All results below come from a machine-learned surrogate that estimates what the named method would give; none is a calculation or measurement. Some random noise has been added.

The estimated HSE06 neutral complex binding energy for a vacant Be site next to Cl on the O sublattice in wurtzite BeO is 8.01 eV.
We consider the Sr-on-Al substitution as a nearest neighbour of the Sc interstitial in AlN (P63mc), for which the estimated HSE06 neutral complex binding energy is 5.0 eV.
Note on one Se atom in place of a host N atom and H at a site normally held by N in adjacent positions in the wurtzite GaN lattice: association energy (energy released on pairing, with all species neutral) with estimated HSE06 is 2.0 eV.
Question: For a single Se atom replacing P and substitutional Ca on the Ga site on neighbouring sites in zinc-blende GaP, what is the pair stabilization energy (energy saved by combining two neutral defects into a neutral complex) in estimated HSE06? Answer: 2.5 eV.
For an adsorbed Ag atom paired with Zn on the Mo sublattice at nearest-neighbour distance in monolayer MoS2 (remark: all defects neutral), we find the estimated HSE06 binding energy to be 1.86 eV.
Estimated HSE06 | a defect pair in MgO (Fm-3m) with one Br atom in place of a host O atom next to one Cd atom in place of a host Mg atom | association energy (energy released on pairing, with all species neutral) | 0.82 eV
The value we adopt for the estimated HSE06 pairing energy (isolated neutral defects minus neutral pair, positive if bound) of a single Cr interstitial adjacent to a single Cu interstitial in CdTe is 0.62 eV.
Method: estimated HSE06; property: pair binding energy (neutral charge states, negative if unbound); structure: the Na interstitial next to a vacancy left by a missing O atom in anatase TiO2; value: 0.5 eV.
Estimated pair binding energy (energy of the isolated neutral defects minus that of the neutral pair) for the H-on-O substitution in the first coordination shell of a single Fe atom replacing Al in θ-Al2O3 (estimated HSE06): about 0.59 eV.
The estimated HSE06 functional places the pair stabilization energy (energy saved by combining two neutral defects into a neutral complex) for the nearest-neighbour configuration of Pt occupying one Ga site and the B_i defect in zinc-blende GaAs at 2.0 eV.
The estimated HSE06 pairwise binding energy for substitutional S on the N site with the Fe interstitial as its nearest neighbour in wurtzite GaN (remark: all defects neutral) is about 1.0 eV.
